Estimated by a model fitted to DFT

monoclinic HfO₂ (P2₁/c, monoclinic), Nb_Hf–Nb_Hf by ML-HSE (remark: shallow levels aren't counted) -> transition level above valence band (0/-1) 4.45 eV